Surrogate-model predictions

## Al6InBAs4P4 (Cc), phosphorus-on-indium antisite (P_In)
ML-r²SCAN with HSE06 band edges results
remark: further charges may be stable
charge-state transition level (0/+1) referenced to the VBM: 1.2 eV

## Fe2Pt8Sn (C2/m)
ML-r2SCAN meta-GGA results
estimated energy gap: 0.0 eV